compound; symmetry; method; hole polaron mass [m_e]
Zn2HfO4; Fd-3m; ML-r2SCAN; 4.4
Li4MgP2; No. 166; ML-r2SCAN; 0.95
Ra2NbN3; C2/c; ML-r2SCAN; 4.5
Zr3SiTe4O4; No. 36; ML-r2SCAN+rVV10 and r2SCAN; 0.74
RaPr2ZnO5; No. 140; ML-r2SCAN; 3.34
Rb2Ba3Ag2Sb2S10; No. 12; ML-r2SCAN+rVV10 and r2SCAN; 2.85
Bi4TeSe2O3; No. 82; ML-r2SCAN+rVV10 and r2SCAN; 1.03
GaSiS; No. 166; ML-r2SCAN+rVV10 and r2SCAN; 0.46
KCeAuS4; No. 4; ML-r2SCAN+rVV10 and r2SCAN; 2.15
ordered Ba0.5Sr0.5Au2O4; No. 82; ML-r2SCAN; 6.9
Pd2GeS3; No. 9; ML-r2SCAN; 1.08
Pd4SeS3O12; No. 150; ML-r2SCAN+rVV10 and r2SCAN; 4.4
Ba3Na2S4; No. 12; ML-r2SCAN+rVV10 and r2SCAN; 2.95
YVO4; P2/c; ML-r2SCAN; 5.5
La2In3Ag3Ge3Bi2Se18; No. 2; ML-r2SCAN+rVV10 and r2SCAN; 1.48
KTmTe2; R-3m; ML-r2SCAN+rVV10 and r2SCAN; 0.61
RbAlO2; No. 158; ML-r2SCAN; 11.9
BaSrAl3Ag2P5; P-3m1; ML-r2SCAN; 0.57
ordered ZnSiAs0.5P1.5; No. 5; ML-r2SCAN; 0.301
ordered ZnSnAs0.5P1.5; No. 5; ML-r2SCAN; 0.263
AgBi5Se8; F-43m; ML-r2SCAN+rVV10 and r2SCAN; 1.81
BaLa2In2S7; No. 19; ML-r2SCAN; 2.04
KAs; No. 19; ML-r2SCAN; 1.88
ordered SrSe0.8S0.2; No. 71; ML-r2SCAN+rVV10 and r2SCAN; 1.08
PdSO3; No. 11; ML-r2SCAN+rVV10 and r2SCAN; 2.75
WSeS; No. 187; ML-r2SCAN+rVV10 and r2SCAN; 0.72
Ca3PbSe4; No. 139; ML-r2SCAN+rVV10 and r2SCAN; 0.293
RbTlGeS4; No. 4; ML-r2SCAN+rVV10 and r2SCAN; 3.24
SrV4S8; C2/c; ML-r2SCAN; 2.30
Mg3Mn2Te4S4; Pa-3; ML-r2SCAN; 1.54
HfSn2Se6; P-3m1; ML-r2SCAN+rVV10 and r2SCAN; 1.05
FrCsAg6Se2S2; No. 156; ML-r2SCAN+rVV10 and r2SCAN; 1.54